Machine-learning estimates, not calculations

a film of ZrB<sub>2</sub>(10-11) (P6/mmm) on TaNi<sub>2</sub>(110) (I4/mmm) was studied in estimated r2SCAN+rVV10, where its work of separation W<sub>sep</sub> equals 4.26 J/m^2.